{"compound": "amorphous Si10Te65S25", "method": "ML-r2SCAN+rVV10", "remark": "a learned potential made the glass", "modulus of elasticity in tension [GPa]": 18}
{"compound": "a-SiO2/a-HfO2 interface with Ce–Lu oxide interlayer (cation ratio 50:50)", "method": "ML-DFT (r2SCAN)", "remark": "a learned potential made the glass; this method failed a lab check; the HfO2 is largely crystalline", "threshold voltage shift ΔVth [V]": -0.37}
{"compound": "RuSb12O20", "space_group": "I23, no. 197", "system": "neutral O vacancy, O-rich limit", "method": "ML-DFT (r2SCAN)", "energy of formation [eV]": 2.8}
{"compound": "cubic PtP2 (110)/cubic BaSnO3 (100), coincidence cell 3", "method": "ML-r2SCAN+rVV10 with HSE06 band edges", "VBO (film relative to the substrate) [eV]": 1.9}